Surrogate-model predictions

[ML-predicted r2SCAN+rVV10] orthorhombic BaSiO3(001)/hexagonal BeO(0001)B stack: work of separation per unit area = 2.16 J m-2
[ML-predicted r2SCAN+rVV10] cubic TaC(100)/tetragonal CaHI(001) stack (remark: this method failed a lab check: work of separation): work of separation per unit area = 0.36 J m-2
[ML-predicted r2SCAN+rVV10] Im-3m Cr(100) on Pm-3m Ni3Si(110): work of separation per unit area = 4.41 J m-2
[ML-predicted r2SCAN+rVV10] cubic Na(110)/cubic Au(111) stack: work of separation per unit area = 1.67 J m-2
[ML-predicted r2SCAN+rVV10] interface between Sn(100) and ZnO(11−20) (remark: this method failed a lab check: a work of adhesion's change between two substrates): interface separation energy = 0.88 J m-2
[ML-predicted r2SCAN+rVV10] Fm-3m InTe(100) on P21/m HfTe3(001): work of separation per unit area = 0.41 J m-2
[ML-predicted r2SCAN+rVV10] P63mc Ru7B3(0001) on P-3m1 Ni2In3(01-11): work of separation per unit area = 3.36 J m-2
[ML-predicted r2SCAN+rVV10] tetragonal WSi2(110)/orthorhombic Cu3Al(100) stack: work of separation per unit area = 3.57 J m-2
[ML-predicted r2SCAN+rVV10] R-3m PdCoO2(0001) on F-43m GaP(111)A (remark: this method failed a lab check: work of separation): work of separation per unit area = 3.27 J m-2
[ML-predicted r2SCAN+rVV10] rhombohedral B6O(10-11)/cubic KCl(100) stack: work of separation per unit area = 0.64 J m-2
[ML-predicted r2SCAN+rVV10] Fd-3m YNi2(110) on P63/mmc Re(0001): work of separation per unit area = 4.24 J m-2
[ML-predicted r2SCAN+rVV10] interface between Rh(111) and CdF2(110) (remark: this method failed a lab check: a work of adhesion's change between two substrates): interface separation energy = 1.22 J m-2
[ML-predicted r2SCAN+rVV10] P-6m2 TaN(10-10) on Im-3m Ra(110): work of separation per unit area = 1.56 J m-2
[ML-predicted r2SCAN+rVV10] cubic Cr(100)/hexagonal HfB2(11-20) stack: work of separation per unit area = 4.23 J m-2
[ML-predicted r2SCAN+rVV10] rhombohedral Ni3C(10-14)/tetragonal TaRu(101) stack: work of separation per unit area = 4.48 J m-2
[ML-predicted r2SCAN+rVV10] cubic Ti3AlC(111)/TaN(10-10) (P-62m) stack: work of separation per unit area = 5.85 J m-2